Surrogate-model predictions

[surrogate HSE06] wurtzite ZnO (P63mc), nearest-neighbor pair of an extra, interstitial Cu atom and Ga substituting for Zn: binding energy (positive if they attract) (Ga_Zn(+1) + Cu_i(+2) → Ga_Zn–Cu_i(+3)) = -1.12 eV
[surrogate HSE06] α-Al2O3, single Y atom replacing Al and As on the O sublattice on neighbouring sites: binding energy of the -1 complex = 0.15 eV